Q: What does ML-r²SCAN give for triclinic PuPS₄ (P1̄)?
A: The energy of the next conduction band above the lowest one is 0.03 eV.

Task: estimate the ML-r²SCAN result for hexagonal RaNb₄O₁₁ (P6₃22).
Answer: energy of the next conduction band above the lowest one 0.00 eV

Task: estimate the ML-r²SCAN result for monoclinic Pr₃BiS₅F₂ (Cc).
Answer: energy of the next conduction band above the lowest one 0.29 eV

Task: estimate the ML-r²SCAN+rVV10 result for 3BS (Pb₄O₂(SO₄)(OH)₂).
Answer: energy of the next conduction band above the lowest one 0.46 eV